Estimated by a model fitted to DFT

polar orthorhombic HfO2, extra H atom between lattice sites next to Cu at an interstitial site / ML-predicted HSE06 / binding energy for Cu_i(-3) + H_i(-1) → Cu_i–H_i(-4): 0.29 eV
monoclinic ZrO2 (P21/c), In_Zr-Ni_i pair / estimated HSE06 (remark: shallow levels aren't counted) / transition level above valence band (0/-1): 3.42 eV